Formula	Theory	Remark	n-type Schottky barrier height [eV]
NiBi₂ contact to In₂AsP(110)	ML-r²SCAN with HSE06 band edges	this method failed a lab check	0.02
CaPb₃ contact to zinc oxide (0001̄)	ML-r²SCAN with HSE06 band edges	this method failed a lab check	0.26
PtSn₂ contact to InAlAs₂(001)	ML-r²SCAN with HSE06 band edges	this method failed a lab check	0.66
Nb3Au2 on ZnO(0001)	ML-r²SCAN with HSE06 band edges	this method failed a lab check	-0.69